Approximate values: calculated results with some random noise added.

Note that the approximate HSE06 binding energy (positive if they attract) (Fermi level at mid-gap) for Cu on Ga's site next to Ga on As's site in zinc-blende GaAs (F-43m) (remark: Cu_Ga–Ga_As can rearrange into a lower defect) is 1.0 eV.
For a system consisting of As_C–Cᵢ in cubic diamond (C), the approximate HSE06 binding energy (positive if they attract) (between neutral defects) is about 5.6 eV.
[approximate r²SCAN] The transition level above valence band (-1/-2) for Be_Si–Oᵢ in 4H-SiC (remark: Be_Si–O_i can rearrange into a lower defect) is about 1.0 eV.
Modelling the Cd₀.₄₃₇₅Mg₀.₅₆₂₅S₀.₈₁₂₅Te₀.₁₈₇₅/HgCdS (31.25% Hg) heterojunction grown on InP(001) with approximate HSE06 + SOC, one finds that the hole barrier from the first layer into the second is about -0.1 eV.
Entry for C_O–Si_Al in α-Al₂O₃: approximate r²SCAN transition level above valence band (0/-1) = about 4.26 eV.
For Li on Ga's site next to N on O's site in β-Ga2O3 (C2/m), the transition level above valence band (0/-2) expected from approximate HSE06 is 2.22 eV.
Estimated migration barrier (along [1 0 1]) for Ti migration by the interstitial mechanism in HfO2 (P21/c, monoclinic, charge +2) (remark: If the spin changes on the way, to 2 unpaired electrons, the barrier in r2SCAN could be as low as 2.66 eV; If the spin changes on the way, to 2 unpaired electrons, the barrier in HSE06 could be as low as 2.61 eV) (approximate HSE06): 2.6 eV.
The approximate HSE06 result for the migration barrier (in all three dimensions) of Mo migration by the interstitial mechanism in CaF2 (Fm-3m, fluorite-type, charge +2) (remark: r2SCAN's barrier changed by -0.50 eV from the smaller supercell to the larger, so it may not be converged in the cell's size; The program warned of excitonic_instability at the lowest form or on the highest hop, so an electronic state may not be the lowest; At the highest saddle the closed shell isn't the lowest electronic state; If the spin changes on the way, to 2 unpaired electrons, the barrier in r2SCAN in the smaller cell could be as low as 3.77 eV; If the spin changes on the way, to 4 unpaired electrons, the barrier in r2SCAN could be as low as 2.74 eV; If the spin changes on the way, to 4 unpaired electrons, the barrier in HSE06 could be as low as 2.74 eV) is about 3.9 eV.
Turning to In_Ga–Nᵢ in wurtzite GaN, the approximate HSE06 transition level above valence band (+2/+1) amounts to about 0.49 eV.
